tetragonal LaPS4 (#142), Mg on the La site (Mg_La) by ML-r2SCAN+rVV10 with HSE06 band edges (remark: further charges may be stable) => ε(−/0) − E_v 1.00 eV
trigonal ordered Li5Si0.6Ge0.4 (#162) by ML-DFT-r2SCAN => E_f -0.20 eV/atom
MgTa13TiNb2W6 (Pm) by ML-r2SCAN+rVV10 => E_f -0.01 eV/atom
Ac3LaSb2P2 (Pm) by ML-r2SCAN+rVV10 => bulk modulus B 61 GPa
rhombohedral Zn3AsN (#167), neutral N vacancy defect (Vac_N), N-rich chemical potentials by ML-DFT-r2SCAN => defect formation energy 1.17 eV
orthorhombic MgPtGa2 (#63), (112) surface plane by ML-DFT-r2SCAN => work function 4.23 eV
YIn2Ga3O9 (P63cm) by ML-r2SCAN, averaged at 300 K, over all directions => average effective mass of holes 4.9 mₑ
Al–Si–La–Sc–O glass (17.3 at.% Al, 7.3 at.% Si, 7.7 at.% La, 6.2 at.% Sc and 61.5 at.% O) by ML-DFT-r2SCAN (remark: a learned potential made the glass) => ΔE_f -3.33 eV/atom
trimolybdenum phosphide/silicon(110) contact by ML-r2SCAN with HSE06 band edges (remark: this method failed a lab check) => n-type Schottky barrier 0.49 eV
BaMgAsF (P4/nmm), As vacancy, in the growth that favours it most by ML-r2SCAN+rVV10 with HSE06 band edges (remark: further charges may be stable) => formation energy with the Fermi level at midgap 0.64 eV
Lu2FeB6 (Pbam) by ML-DFT-r2SCAN => predicted band gap E_g 0.00 eV
chalcopyrite CuAlTe2 by ML-HSE06+D3 (remark: without LO-TO splitting) => top zone-centre optical mode 332 1/cm
a-Ba31Ti12.7O56.3 by ML-r2SCAN with HSE06's shift (remark: a learned potential made the glass; this method failed a lab check) => predicted Tauc band gap 4.45 eV
monoclinic UTaBr3Cl3 (#9), (010) surface plane, from the bulk band edges by ML-DFT-r2SCAN => valence band maximum below the vacuum level 5.03 eV
amorphous Se73Mg27 oxynitride with 31% N by ML-r2SCAN+rVV10 (remark: a learned potential made the glass) => density ρ 4.04 g cm⁻³
amorphous niobium-silicon-hydrogen (35 at.% Nb, 45 at.% Si and 20 at.% H, density 2.448 g/cm³) by ML-r2SCAN+rVV10 (remark: a learned potential made the glass) => E-modulus 166 GPa
monoclinic KFeOS (#5) by ML-r2SCAN+rVV10 => electron effective mass 11.2 mₑ
rhombohedral Ba3LaRhO6 (#167), (10-11) surface plane, from the bulk band edges by ML-DFT-HSE06 => valence band maximum below the vacuum level 3.69 eV
bilayer of SrBr2(H2O)2 by ML-r2SCAN+rVV10 (remark: this method failed a lab check) => ideal work of separation 0.472 J m⁻²
tetragonal PuAu3In4 (#123), (111) surface plane by ML-DFT-r2SCAN => work function 4.02 eV
monoclinic Y3NiPt2 (#11), (001) surface plane by ML-DFT-r2SCAN => work function 3.01 eV
monoclinic BaNdSmO4 (#14) by ML-DFT-r2SCAN => electron effective mass 0.79 mₑ
tetragonal Sm16RuZn7Sb32 (#121), (001) surface plane by ML-r2SCAN+rVV10 => E_surf 0.89 J m⁻²
Mo (Im-3m), dilute As solute by ML-DFT-r2SCAN => solution energy relative to the elemental solute 0.46 eV